Within ML-r²SCAN, Cs2LiMo3O12Y (P2_1, no. 4) is found to have a S-wave velocity VS of 2.04 km s⁻¹.
Within ML-r²SCAN, Mg3RhSc4 (P4/mmm, no. 123) is found to have a S-wave velocity VS of 2.85 km s⁻¹.
BeGa3GeMgP7 (I-42d, no. 122) was studied in ML-r²SCAN, where its S-wave velocity VS equals 3.81 km s⁻¹.
Within ML-r2SCAN+rVV10, CH8CuN2O5V2 (C2/c) is found to have a S-wave velocity VS of 2.66 km s⁻¹.
Within ML-r²SCAN, AgLaSe (Pnma) is found to have a S-wave velocity VS of 1.90 km s⁻¹.
Within ML-r2SCAN+rVV10, C7H9BrN4O2 (P-1, no. 2) is found to have a S-wave velocity VS of 1.76 km s⁻¹.
Al2ZnCdNi4Hg (P21) was studied in ML-r²SCAN, where its S-wave velocity VS equals 2.25 km s⁻¹.
Within ML-r²SCAN, As2Rb3S6Tl3 (P-1, no. 2) is found to have a S-wave velocity VS of 1.22 km s⁻¹.
Within ML-r²SCAN, Cu15Ga51Ru7Sc3 (Pm, no. 6) is found to have a S-wave velocity VS of 2.67 km s⁻¹.
Ba3C3N3Rh (P6_3/m, no. 176) was studied in ML-r²SCAN, where its S-wave velocity VS equals 2.10 km s⁻¹.
Within ML-r²SCAN, Fe2Ag2SnGe6Ir7 (R3) is found to have a S-wave velocity VS of 2.14 km s⁻¹.
Within ML-r2SCAN+U, Mo2Na3O6Pu (C2/m, no. 12) is found to have a S-wave velocity VS of 2.85 km s⁻¹.
Within ML-r²SCAN, Sc6Se5 (P-3m1, no. 164) is found to have a S-wave velocity VS of 2.93 km s⁻¹.
Au12Ba2Ge3Mg6Si (Pmm2, no. 25) was studied in ML-r²SCAN, where its S-wave velocity VS equals 1.63 km s⁻¹.
Ga8O24V7Y (P-3m1, no. 164) was studied in ML-r2SCAN+U, where its S-wave velocity VS equals 3.94 km s⁻¹.
GaGeLa4V2 (P2/m, no. 10) was studied in ML-r2SCAN+rVV10, where its S-wave velocity VS equals 1.93 km s⁻¹.